Machine-learning estimates, not calculations

ML-predicted HSE06 run on sinoite (disilicon dinitride oxide), (Zn_{Si}–Ga_{O}) defect complex finished: binding energy (Ga_{O}× + Zn_{Si}′′ ⇌ (Ga_{O}–Zn_{Si})′′, energy cost of separating the pair) = 0.55 eV
ML-HSE06 run on wurtzite AlN (P63mc), Sn on Al's site next to a vacancy of Al finished: binding energy (Sn_{Al}• + V_{Al}′′ ⇌ (Sn_{Al}–V_{Al})′, energy cost of separating the pair) = 1.41 eV
ML-HSE06 run on m-zirconia, (Fᵢ–Mo_{Zr}) defect complex finished: binding energy (Mo_{Zr}•• + Fᵢ× ⇌ (Mo_{Zr}–Fᵢ)••, energy cost of separating the pair) = -0.04 eV
estimated HSE06 run on 4H-silicon carbide, (O_{Si}–Mg_{Si}) defect complex finished: binding energy (Mg_{Si}′ + O_{Si}•• ⇌ (Mg_{Si}–O_{Si})•, energy cost of separating the pair) = 1.93 eV
ML-predicted r²SCAN run on rutile titanium dioxide, Taᵢ diffusion, +5 charge state finished: migration barrier = 1.36 eV
ML-estimated HSE06 run on hafnium oxide (Pca2₁, No. 29), (Ta_{Hf}–Nb_{Hf}) defect complex finished: binding energy (EF = Ev + Eg/2, energy cost of separating the pair) = 0.04 eV
estimated HSE06 run on theta-alumina, (Y_{Al}–Mg_{Al}) defect complex finished: binding energy (Mg_{Al}× + Y_{Al}× ⇌ (Mg_{Al}–Y_{Al})×, energy cost of separating the pair) = 0.37 eV
ML-predicted HSE06 run on hexagonal gallium nitride, (Hᵢ–Br_{N}) defect complex finished: binding energy (Br_{N}•• + Hᵢ′ ⇌ (Br_{N}–Hᵢ)•, energy cost of separating the pair) = 1.65 eV
ML-HSE06 run on wurtzite ZnO (P63mc), As on O's site next to Li on Zn's site (remark: shallow levels aren't counted) finished: (+/0) thermodynamic transition level below the conduction band edge = 1.48 eV
surrogate HSE06 run on HZO (Pc, No. 7), (O_{Hf}–Lu_{Zr}) defect complex, chemically ordered alloy finished: binding energy (neutral pair from neutral constituents, energy cost of separating the pair) = 1.48 eV
surrogate HSE06 run on alpha-calcium fluoride, (V_{Ca}–Sn_{Ca}) defect complex finished: binding energy (Sn_{Ca}× + V_{Ca}′′ ⇌ (Sn_{Ca}–V_{Ca})′′, energy cost of separating the pair) = 0.22 eV
ML-r²SCAN run on zinc-blende ZnTe, Feᵢ diffusion, neutral finished: migration barrier = 0.51 eV
surrogate HSE06 run on beta-gallium oxide, (Hᵢ–W_{Ga}) defect complex finished: binding energy (n-type limit, EF = Ec, energy cost of separating the pair) = 0.11 eV
ML-HSE06 run on ZB gallium arsenide, (Liᵢ–Si_{Ga}) defect complex finished: binding energy (Si_{Ga}• + Liᵢ• + 2 e⁻ ⇌ (Si_{Ga}–Liᵢ)×, energy cost of separating the pair) = -0.13 eV
ML-predicted r²SCAN run on BAs (F-43m), Ta migration by the interstitial mechanism, zinc-blende, charge +2 finished: migration barrier = 2.82 eV
ML-estimated HSE06 run on 2H-MoS2 (P63/mmc), Sn on Mo's site next to a vacancy of Mo (remark: shallow levels aren't counted) finished: (−/2−) thermodynamic transition level above the valence band edge = 0.49 eV
surrogate HSE06 run on h-boron nitride (P6₃/mmc, No. 194), (Zr_{B}–Nb_{B}) defect complex finished: binding energy (neutral pair from neutral constituents, energy cost of separating the pair) = 1.4 eV
ML-HSE06 run on zinc-blende InP (F-43m), As on P's site next to W on In's site (remark: shallow levels aren't counted) finished: (3+/2+) thermodynamic transition level above the valence band edge = 0.29 eV
estimated r²SCAN run on GaP (F-43m), Ru migration by the interstitial mechanism, zinc-blende, charge +4 finished: migration barrier = 1.8 eV
estimated HSE06 run on cubic Y2O3 (Ia-3), Lu on Y's site next to interstitial Be (remark: shallow levels aren't counted) finished: (0/−) thermodynamic transition level below the conduction band edge = 0.17 eV
ML-HSE06 run on beta-Si3N4 (P63/m), Al on Si's site next to O on N's site (remark: shallow levels aren't counted) finished: (0/2−) thermodynamic transition level below the conduction band edge = 0.99 eV
estimated HSE06 run on zinc-blende aluminum arsenide, (Sc_{Al}–N_{As}) defect complex finished: binding energy (N_{As}× + Sc_{Al}× ⇌ (N_{As}–Sc_{Al})×, energy cost of separating the pair) = 0.52 eV
ML-estimated HSE06 run on alpha-quartz silica (P3₂21, No. 154), (V_{Si}–B_{Si}) defect complex (remark: shallow levels aren't counted) finished: (4−/5−) thermodynamic transition level above the valence band edge = 6.28 eV
ML-HSE06 run on zinc-blende ZnSe, (V_{Se}–In_{Zn}) defect complex (remark: shallow levels aren't counted) finished: (3+/+) thermodynamic transition level above the valence band edge = 0.65 eV